A fitted model's guesses for known or invented materials (not first-principles results).

crystal, symmetry, method, remark, result
SrY2O4(001) covered by WSe2(0001), -, ML-r2SCAN+rVV10 with HSE06 band edges, -, valence offset (film less substrate) 1.4 eV
crystalline NbMoC2/amorphous HfO2, -, ML-DFT-r2SCAN, a learned potential made the glass, unrelaxed work of separation 1.4 J/m²
TiAl3V8N12, P-1, ML-DFT-r2SCAN, -, shear modulus 207 GPa
"amorphous SiO2-ZnO-Al2O3 (28.4 mol% ZnO and 5.3 mol% Al2O3, balance SiO2)", -, ML-r2SCAN+rVV10, a learned potential made the glass, formation energy -2.7 eV/atom
MgAg2Se2, P-3m1, ML-r2SCAN+rVV10, -, bulk modulus 68 GPa
Tb6Nb5Re3Ge3B19, P-3m1, ML-DFT-r2SCAN, -, phonon-limited resistivity at 300 K 52 μΩ cm
Mg(10-10)/1L WSSe (Se side down) junction, -, ML-r2SCAN+rVV10 with HSE06 band edges, this method failed a lab check, electron barrier 0.6 eV
GeTi2O4F2, Pnma, ML-r2SCAN+U, -, mean electron effective mass 4 m_e